- YInO3/K0.5Na0.5SbO3 on Ba0.5Pb0.5TiO3(001): an ML model of a dielectric-dependent hybrid + SOC (remark: this method failed a lab check) band offset CBM(K0.5Na0.5SbO3) − CBM(YInO3) -3.36 eV
- interface of PbSnO3 with Ca0.5Pb0.5Hf0.25Ge0.75O3 (substrate: KTa0.25Nb0.75O3(001)): an ML model of a dielectric-dependent hybrid + SOC (remark: this method failed a lab check) band offset CBM(Ca0.5Pb0.5Hf0.25Ge0.75O3) − CBM(PbSnO3) 0.76 eV
- interface of β-AlxIn1−xGaO3 (x = 0.5) with β-AlGaO3 (substrate: β-Al1.5In0.25Ga0.25O3(010)): an ML model of a dielectric-dependent hybrid + SOC (remark: this method failed a lab check) band offset CBM(β-AlGaO3) − CBM(β-Al0.5In0.5GaO3) 1.32 eV
- interface of KTaO3 with NaSbO3 (substrate: CaZrO3(001)): an ML model of a dielectric-dependent hybrid + SOC (remark: this method failed a lab check) band offset CBM(NaSbO3) − CBM(KTaO3) -1.29 eV
- interface of AgNbO3 with PbTiO3 (substrate: Y0.5Bi0.5Ga0.25Lu0.75O3(001)): an ML model of a dielectric-dependent hybrid + SOC (remark: this method failed a lab check) band offset CBM(PbTiO3) − CBM(AgNbO3) 0.45 eV
- interface of BaZrO3 with SrZrxTi1−xO3 (x = 0.5) (substrate: Ba0.5Pb0.5SnO3(001)): an ML model of a dielectric-dependent hybrid + SOC (remark: this method failed a lab check) band offset CBM(SrZr0.5Ti0.5O3) − CBM(BaZrO3) -0.57 eV
- β-Al0.75In0.25GaO3/β-Al0.75Ga1.25O3 on β-Al0.75Ga1.25O3(001): an ML model of a dielectric-dependent hybrid + SOC (remark: this method failed a lab check) band offset CBM(β-Al0.75Ga1.25O3) − CBM(β-Al0.75In0.25GaO3) 0.26 eV
- interface of LaGaxSc1−xO3 (x = 0.75) with KxNa1−xTaO3 (x = 0.5) (substrate: AgNbO3(001)): an ML model of a dielectric-dependent hybrid + SOC (remark: this method failed a lab check) band offset CBM(K0.5Na0.5TaO3) − CBM(LaGa0.75Sc0.25O3) -2.69 eV
- interface of KNbO3 with BaxPb1−xTiO3 (x = 0.5) (substrate: Ba0.5Pb0.5Hf0.25Sn0.75O3(001)): an ML model of a dielectric-dependent hybrid + SOC (remark: this method failed a lab check) band offset CBM(Ba0.5Pb0.5TiO3) − CBM(KNbO3) 0.25 eV
- β-Ga2O3/β-Al1.25In0.5Ga0.25O3 on β-Al0.5Ga1.5O3(−201): an ML model of a dielectric-dependent hybrid + SOC (remark: this method failed a lab check) band offset CBM(β-Al1.25In0.5Ga0.25O3) − CBM(β-Ga2O3) 0.58 eV
- interface of CaZrxHf1−xO3 (x = 0.75) with KxNa1−xSbO3 (x = 0.5) (substrate: SrTiO3(001)): an ML model of a dielectric-dependent hybrid + SOC (remark: this method failed a lab check) band offset CBM(K0.5Na0.5SbO3) − CBM(CaZr0.75Hf0.25O3) -4.04 eV
- interface of SrZrxTi1−xO3 (x = 0.25) with PbZrO3 (substrate: SrHf0.5Sn0.5O3(001)): an ML model of a dielectric-dependent hybrid + SOC (remark: this method failed a lab check) band offset CBM(PbZrO3) − CBM(SrZr0.25Ti0.75O3) 0.62 eV